Formula; Symmetry; System; Theory; Remark; Result
Pb(111) covered by LaLuO₃(100), fit 2; -; -; ML-r2SCAN+rVV10; this method failed a lab check; work of separation 0.78 J/m²
orthorhombic Eu₃NbO₇; C222₁; europium vacancy hopping, ion charge: 3, path: the easiest; ML-r2SCAN on a learned potential's paths; -; migration barrier 2.13 eV
AlₓGa₁₋ₓP (x = 0.125)/GaAs₁₋ₓPₓ (x = 0.1875) interface, pseudomorphic on GaAs(110); -; -; ML-HSE06 + SOC; this method failed a lab check; electron barrier from the first layer into the second -0.04 eV
Cu₃Al(100) on top of rhombohedral GeTe(112̄0); -; -; ML-r2SCAN+rVV10 with HSE06 band edges; this method failed a lab check; electron barrier 0.59 eV